ML-r²SCAN, quasi-harmonic to first order gives CrV₅Ge₃ (No. 191) a mean linear thermal expansion at 300 K by r2SCAN of 10.1 10⁻⁶/K.
ML-r²SCAN+rVV10 with HSE06 band edges predicts that Fm-3m HoS(100) on I-4 InPS4(100) (remark: this method failed a lab check; 4f levels left out) has an electron barrier of 1.24 eV.
ML-r2SCAN gives the Zn_Cd–Cd_Zn double antisite in ordered Cd₀.₅Zn₀.₅As₂ (No. 7) (charge: 0) an energy to exchange two nearby atoms of 0.00 eV.
ML-r²SCAN+rVV10 with HSE06 band edges predicts that the HfSiS/monolayer Bi₂Te₃ junction (remark: this method failed a lab check) has an electron barrier of -0.31 eV.
ML-r2SCAN predicts that amorphous La61Si39 oxynitride with 9% N (remark: a learned potential made the glass) has a formation energy of -3.26 eV/atom.
ML-r²SCAN with HSE06 band edges gives a Zr dopant on a Lu site (Zr(Lu)) in LuSeO₃F (No. 11) (remark: further charges may be stable) a transition level above valence band (0/-1) of 3.91 eV.
ML-r²SCAN with HSE06 band edges gives N on O's site in Bi7Ta3O18 (P1) (in the growth that favours it most) (remark: further charges may be stable) a formation energy with Fermi level in mid gap of 2.66 eV.
ML-r2SCAN predicts that the (100) surface of Y23Te32 (P1) has an adsorption energy of H by r2SCAN of -0.57 eV.
ML-r²SCAN+U predicts that a neutral Ca vacancy defect (Vac(Ca)) in Mn₂Np₂Ca₂Li₄Rb₃F₂₃ (No. 1) (Ca-rich regime) has a formation energy of 7.81 eV.
ML-r2SCAN predicts that a-Al₂O₃ with a Be₃Ti overlayer, with 2 interfacial O atoms per nm² (remark: a learned potential made the glass) has a unrelaxed work of separation of 2.94 J/m².
ML-r2SCAN predicts that the (100) facet of Ca₄LiB₃P₆ (No. 229) has an ionization potential of 3.49 eV.
ML-r2SCAN predicts that silicon lanthanum oxide glass (Si₀.₅₄La₀.₄₆O₁.₇₇) (remark: a learned potential made the glass) has an estimated gap with tail states of 4.56 eV.
ML-r²SCAN with HSE06's shift gives Se-As-Si glass (15 at.% As and 13 at.% Si, balance Se) (remark: a learned potential made the glass; this method failed a lab check) an estimated Tauc gap of 1.75 eV.
ML-r²SCAN+rVV10 predicts that C₈H₁₁N₅O₄ (No. 9) has an electron effective mass of 8.6 m_e.
ML-r²SCAN+U predicts that CdV₆Si₂As₂O₂₂ (No. 1) has a hole mass of 14.9 m_e.
ML-r²SCAN+U predicts that the (110) facet of MnCs₃F₆ (No. 139) has an ionization potential of 4.38 eV.
ML-r²SCAN+rVV10 gives Sr₁₂AsP₄NCl₆ (No. 59) an electron effective mass of 0.50 m_e.
ML-HSE06 predicts that amorphous Te87Ta13 oxide (remark: a learned potential made the glass) has an estimated gap with tail states of 3.35 eV.
ML-r²SCAN+rVV10 with HSE06 band edges predicts that the ZrTe₂/monolayer phosphorene junction (remark: this method failed a lab check) has an electron barrier of 1.08 eV.
ML-r2SCAN predicts that K2SiSn2As2O10 (P21/m) has an electron effective mass of 1.14 m_e.
ML-HSE06 gives amorphous Ta39Al31As30 oxide (remark: a learned potential made the glass) an estimated gap with tail states of 4.78 eV.
ML-r²SCAN+U predicts that MnAl2SbO8 (Cmmm) has an estimated band gap of 0.00 eV.
ML-r²SCAN+rVV10 with HSE06 band edges predicts that P-4m2 InGaSb2(100) [zincblende (110)] on Immm CsO(011) has a valence offset (film less substrate) of 0.40 eV.
ML-r2SCAN gives Ca2CuPd (P4/mmm) a bulk modulus of 48.7 GPa.